Surrogate-model predictions

| Compound | Theory | Remark | Interfacial work of separation [J/m²] |
|---|---|---|---|
| BaNb₇O₉(001) [P4/mmm] on top of BaO₂(001) [I4/mmm] | estimated r²SCAN+rVV10 | this method failed a lab check: work of separation | 0.94 |
| P63/mmc Ta3AlC2(0001) on Pbcn Mo2C(010) | estimated r²SCAN+rVV10 | - | 5.3 |
| LuIr₂(111) [Fd3̄m] on top of Nb₆C₅(111̄) [C2/m] | estimated r²SCAN+rVV10 | - | 4.03 |
| C(111) [Fd3̄m] on top of Li₃As(101̄0) [P6₃/mmc] | estimated r²SCAN+rVV10 | - | 1.6 |
| N-terminated ε-Fe2N-type Ta₂N(112̄1) with a Ni(001) overlayer | estimated r²SCAN+rVV10 | this method has passed no lab check, and failed one on pairs that react | 3.46 |
| orthorhombic perovskite-type LaInO₃(001) with an Y(0001) overlayer | estimated r²SCAN+rVV10 | this method failed a lab check: a work of adhesion's change between two substrates | 4.1 |
| TaN(100) [Fm3̄m] on top of Xe(100) [Fm3̄m] | estimated r²SCAN+rVV10 | this method failed a lab check: work of separation | 0.26 |
| CaAg(010) [Cmcm] on top of AlNbO₄(110) [C2/m] | estimated r²SCAN+rVV10 | this method failed a lab check: work of separation | 1.36 |